Surrogate-model predictions

compound  space group  system  method  remark  result
InGaZnO4  P2/m  Hf on Ga's site next to interstitial F, an ordered alloy  ML-HSE06  shallow levels aren't counted  (0/+1) CTL below the CBM 2.4 eV
diamond cubic Si  Fd-3m  vacancy of Si next to interstitial Be  ML-estimated HSE06  -  association energy (positive if bound) for V_Si^× + Be_i^× -> (V_Si-Be_i)^× 2.3 eV
α-quartz SiO2  P3_221  nearest-neighbor Be_i–As_Si pair  ML-estimated HSE06  -  association energy (positive if bound) for As_Si^• + Be_i^•• -> (As_Si-Be_i)^••• -2.18 eV
zinc-blende CdTe  -  interstitial C (C_i) diffusion, q=-2  ML-r2SCAN  -  migration barrier 0.87 eV
cubic BAs  F-43m  nearest-neighbor Ta_B–Si_As pair  estimated HSE06  shallow levels aren't counted  (0/+1) CTL above the VBM 1.23 eV
HfZrO4  Pc  nearest-neighbor W_Hf–Sr_Hf pair, long-range-ordered alloy  estimated HSE06  -  association energy (positive if bound) for Fermi energy at mid-gap 0.94 eV
sinoite (Si2N2O)  -  nearest-neighbor V_Si–Zn_Si pair  surrogate HSE06  -  association energy (positive if bound) for Zn_Si′′ + V_Si′′′ -> (Zn_Si-V_Si)′′′′′ -1.91 eV
rock-salt ZrN  -  V_N-mediated Pd_N diffusion  surrogate r2SCAN  -  migration barrier 4.09 eV
h-BN  P63/mmc  La on B's site next to interstitial Cl  ML-predicted HSE06  -  association energy (positive if bound) for La_B^• + Cl_i^• -> (La_B-Cl_i)^•• 0.46 eV
cubic GaAs  -  nearest-neighbor P_Ga–Lu_Ga pair  ML-predicted HSE06  -  association energy (positive if bound) for Lu_Ga^× + P_Ga^× -> (Lu_Ga-P_Ga)^× 0.32 eV
rock-salt MgO  -  interstitial N (N_i) diffusion, q=0  ML-r2SCAN  -  migration barrier 1.21 eV
zinc-blende InP  -  interstitial Mn (Mn_i) diffusion, q=0  surrogate r2SCAN  -  migration barrier 0.6 eV
ZnTe  F-43m  Mg on Zn's site next to Sn on Zn's site  ML-estimated HSE06  shallow levels aren't counted  (0/+2) CTL above the VBM 0.95 eV
wurtzite AlN  -  nearest-neighbor Mg_Al–As_N pair  ML-estimated HSE06  -  association energy (positive if bound) for As_N^× + Mg_Al′ -> (As_N-Mg_Al)′ -0.12 eV
2H-MoS2  P63/mmc  Sn on Mo's site next to Ta on Mo's site  ML-predicted HSE06  -  association energy (positive if bound) for Sn_Mo′′ + Ta_Mo′ -> (Sn_Mo-Ta_Mo)′′′ -0.89 eV
cubic Y2O3  Ia-3  Ge on Y's site next to interstitial K  ML-HSE06  -  association energy (positive if bound) for Ge_Y′ + K_i^• -> (Ge_Y-K_i)^× 0.77 eV
alpha-Al2O3  -  nearest-neighbor I_O–F_O pair  ML-estimated HSE06  -  association energy (positive if bound) for F_O′ + I_O′ -> (F_O-I_O)′′ 1.7 eV
diamond-cubic Ge  -  nearest-neighbor Mn_i–N_Ge pair  ML-estimated HSE06  shallow levels aren't counted  (0/+1) CTL above the VBM 0.27 eV
monoclinic ZrO2  P21/c  Ti on Zr's site next to Zr on O's site  estimated HSE06  -  association energy (positive if bound) for Ti_Zr^× + Zr_O^•••••• -> (Ti_Zr-Zr_O)^•••••• 1.14 eV
monoclinic HfO2  -  interstitial Sc (Sc_i) diffusion, q=+1  ML-r2SCAN  -  migration barrier 2.52 eV
α-GaN  -  nearest-neighbor F_i–Sr_Ga pair  estimated HSE06  -  association energy (positive if bound) for Sr_Ga^• + F_i^• -> (Sr_Ga-F_i)^•• 0.75 eV
cuprite (Cu2O)  -  nearest-neighbor Hf_Cu–Fe_Cu pair  surrogate HSE06  -  association energy (positive if bound) for Fermi energy at the conduction band edge 0.39 eV
rutile GeO2  P4_2/mnm  nearest-neighbor V_O–Sc_Ge pair  estimated HSE06  shallow levels aren't counted  (−1/+1) CTL below the CBM 0.76 eV
anatase (TiO2)  -  nearest-neighbor Nb_Ti–In_Ti pair  ML-HSE06  -  association energy (positive if bound) for In_Ti^• + Nb_Ti^• -> (In_Ti-Nb_Ti)^•• -0.01 eV
β-Ga2O3  C2/m  interstitial Co next to interstitial Fe  surrogate HSE06  -  association energy (positive if bound) for Co_i^•• + Fe_i^• -> (Co_i-Fe_i)^••• -0.64 eV
zinc-blende ZnSe  F-43m  nearest-neighbor Zr_Zn–C_Zn pair  surrogate HSE06  -  association energy (positive if bound) for Fermi energy at the valence band edge -0.99 eV
zinc-blende SiGe  -  nearest-neighbor V_Ge–O_Ge pair, long-range-ordered alloy  surrogate HSE06  -  association energy (positive if bound) for neutral defects 1.8 eV
ceria (CeO2)  -  nearest-neighbor Ta_Ce–Si_O pair  surrogate HSE06  shallow levels aren't counted  (+1/+3) CTL above the VBM 2.18 eV
3C-SiC  -  nearest-neighbor N_C–Al_C pair  ML-HSE06  -  association energy (positive if bound) for Al_C^× + N_C^• -> (Al_C-N_C)^• 0.34 eV
fluorite CaF2  -  nearest-neighbor Si_F–S_F pair  ML-predicted HSE06  -  association energy (positive if bound) for S_F′ + Si_F′ -> (S_F-Si_F)′′ 1.06 eV
fluorite-type NiSi2  -  V_Si-mediated O_Si diffusion  ML-predicted r2SCAN  -  migration barrier 1.61 eV
zinc-blende ZnS  F-43m  La on Zn's site next to a vacancy of Zn  ML-estimated HSE06  -  association energy (positive if bound) for La_Zn^• + V_Zn′′ -> (La_Zn-V_Zn)′ 1.19 eV